These calculated values have been blurred a little, so none is exact

Formula; Space group; System; Theory; Remark; Result
diamond cubic elemental silicon; Fd-3m; Pt_Si-Zn_Si complex; approximate DFT-HSE06; -; binding energy (positive if they attract) (Pt_Si(0) + Zn_Si(-1) → Pt_Si–Zn_Si(-1)) 1.61 eV
α-Al2O3; R-3c; vacancy of Al next to interstitial H; approximate DFT-HSE06; "the host may rearrange around v_Al–H_i(-4); v_Al–H_i(-4) may not be converged; v_Al can rearrange into a lower defect"; binding energy (positive if they attract) (v_Al(-3) + H_i(-1) → v_Al–H_i(-4)) -0.77 eV